Surrogate-model predictions for possibly hypothetical materials (not simulated directly)

[ML-r2SCAN+rVV10 shifted to the HSE06 gap] CuZn2GaSe4 (I-4): Abbe coefficient = 9.4